Within ML-r2SCAN meta-GGA, In5 Zn2(20-1) (space group C2/c) is found to have a r²SCAN adsorption energy of NH3 of -0.49 eV.